ordered SrZr₀.₇₅Ti₀.₂₅O₃ (space group P-1), substitutional aluminum impurity at the titanium site
functional: ML-r2SCAN with HSE06 band edges
remark: further charges may be stable
(0/-) thermodynamic transition level above the valence band edge: 0.97 eV

CN (space group P6₃mc), carbon-on-nitrogen antisite defect
functional: ML-DFT-HSE06
remark: further charges may be stable
(0/-) thermodynamic transition level above the valence band edge: 1.44 eV

PtS2 (space group P-3m1), As on S's site
functional: ML-r2SCAN+rVV10 with HSE06 band edges
remark: further charges may be stable
(0/-) thermodynamic transition level above the valence band edge: 0.18 eV

HgSb2 (space group Pna21), Sn on Sb's site
functional: ML-DD-RSH-CAM
remark: further charges may be stable
(0/-) thermodynamic transition level above the valence band edge: 0.00 eV

Mg₂(BO₃)F (space group Pnma), substitutional silicon impurity at the boron site
functional: ML-DFT-HSE06
remark: further charges may be stable
(0/-) thermodynamic transition level above the valence band edge: 4.13 eV

Sc₂CO (space group P6₃mc), substitutional iron impurity at the scandium site
functional: ML-r2SCAN with HSE06 band edges
remark: further charges may be stable
(0/-) thermodynamic transition level above the valence band edge: 0.70 eV

Y₂Mo₃O₁₂ (space group Pbcn), substitutional fluorine impurity at the oxygen site
functional: ML-DFT-HSE06
remark: further charges may be stable
(0/-) thermodynamic transition level above the valence band edge: 5.32 eV

Zn2SnGeP4 (space group I-4), Li on Zn's site
functional: ML-DFT-HSE06
remark: further charges may be stable
(0/-) thermodynamic transition level above the valence band edge: 0.03 eV

In3GaAs4 (space group P-43m), Mg on In's site
functional: ML-r2SCAN+rVV10 with HSE06 band edges
remark: further charges may be stable
(0/-) thermodynamic transition level above the valence band edge: 0.02 eV

Sr2P2O7·2H2O (space group P-1), H vacancy
functional: ML-r2SCAN with HSE06 band edges
remark: further charges may be stable
(0/-) thermodynamic transition level above the valence band edge: 2.09 eV

Zn₄O(AsO₄)₂ (space group P2₁/c), substitutional carbon impurity at the oxygen site
functional: ML-DFT-HSE06
remark: further charges may be stable
(0/-) thermodynamic transition level above the valence band edge: 2.99 eV

LaBO₃ (space group R-3c), lanthanum-on-boron antisite defect
functional: ML-r2SCAN with HSE06 band edges
remark: further charges may be stable
(0/-) thermodynamic transition level above the valence band edge: 5.24 eV

Sr3CaO4 (space group Cmmm), Li on Sr's site
functional: ML-r2SCAN with HSE06 band edges
remark: further charges may be stable
(0/-) thermodynamic transition level above the valence band edge: 0.84 eV

AgCd₂AlTe₄ (space group I-42m), vacant silver site
functional: ML-DFT-HSE06
remark: further charges may be stable
(0/-) thermodynamic transition level above the valence band edge: 0.04 eV

Au2O(SeO3)2 (space group Pba2), H on O's site
functional: ML-r2SCAN+rVV10 with HSE06 band edges
remark: further charges may be stable
(0/-) thermodynamic transition level above the valence band edge: 2.30 eV

GeSb₂Te₄ (space group R3m), substitutional nitrogen impurity at the antimony site
functional: ML-DD-RSH-CAM
remark: further charges may be stable
(0/-) thermodynamic transition level above the valence band edge: 0.01 eV

CuInSiSe₄ (space group I-4), substitutional nickel impurity at the copper site
functional: ML-r2SCAN with HSE06 band edges
remark: further charges may be stable
(0/-) thermodynamic transition level above the valence band edge: 1.94 eV

Ag₂MgGeO₄ (space group I-4), substitutional lithium impurity at the magnesium site
functional: ML-r2SCAN with HSE06 band edges
remark: further charges may be stable
(0/-) thermodynamic transition level above the valence band edge: 1.07 eV

Rb₆HgS₄ (space group P6₃mc), vacant sulfur site
functional: ML-DD-RSH-CAM
remark: further charges may be stable
(0/-) thermodynamic transition level above the valence band edge: 3.50 eV

Ba2Y(CO3)2F3 (space group Pbcn), K on Ba's site
functional: ML-r2SCAN with HSE06 band edges
remark: further charges may be stable
(0/-) thermodynamic transition level above the valence band edge: 1.68 eV

Mg3SnP2Se2 (space group Pnma), C on P's site
functional: ML-DFT-HSE06
remark: further charges may be stable
(0/-) thermodynamic transition level above the valence band edge: 0.48 eV

Rb₂HfTe₃ (space group P2₁/c), vacant tellurium site
functional: ML-r2SCAN with HSE06 band edges
remark: further charges may be stable
(0/-) thermodynamic transition level above the valence band edge: 1.16 eV

CdCN2 (space group R-3m), Co on Cd's site
functional: ML-DFT-HSE06
remark: further charges may be stable
(0/-) thermodynamic transition level above the valence band edge: 3.15 eV

Ho₂CrO₅ (space group C2/c), substitutional nitrogen impurity at the oxygen site
functional: ML-r2SCAN with HSE06 band edges
remark: further charges may be stable; 4f levels left out
(0/-) thermodynamic transition level above the valence band edge: 1.65 eV

ordered AgInTe₀.₅Se₁.₅ (space group C2), substitutional magnesium impurity at the indium site
functional: ML-DFT-HSE06
remark: further charges may be stable
(0/-) thermodynamic transition level above the valence band edge: 0.02 eV

kotoite (Mg₃(BO₃)₂), substitutional nitrogen impurity at the oxygen site
functional: ML-DFT-HSE06
remark: further charges may be stable
(0/-) thermodynamic transition level above the valence band edge: 2.87 eV

CuTaF₈ (space group P2₁/c), substitutional oxygen impurity at the fluorine site
functional: ML-DD-RSH-CAM
remark: further charges may be stable
(0/-) thermodynamic transition level above the valence band edge: 5.56 eV

SrCu₂GeS₄ (space group P3₂21), substitutional nitrogen impurity at the sulfur site
functional: ML-DD-RSH-CAM
remark: further charges may be stable
(0/-) thermodynamic transition level above the valence band edge: 1.35 eV

Co₂SiO₄ (space group Fddd), oxygen-on-cobalt antisite defect
functional: ML-r2SCAN with HSE06 band edges
remark: further charges may be stable
(0/-) thermodynamic transition level above the valence band edge: 1.61 eV

LiSrCdInSe₄ (space group I-4), substitutional platinum impurity at the strontium site
functional: ML-DFT-HSE06
remark: further charges may be stable
(0/-) thermodynamic transition level above the valence band edge: 1.43 eV

Ag₂MgSiS₄ (space group Pc), substitutional hydrogen impurity at the sulfur site
functional: ML-DFT-HSE06
remark: further charges may be stable
(0/-) thermodynamic transition level above the valence band edge: 1.79 eV

SnPt2O6 (space group C2/c), Sn on Pt's site
functional: ML-r2SCAN with HSE06 band edges
remark: further charges may be stable
(0/-) thermodynamic transition level above the valence band edge: 2.54 eV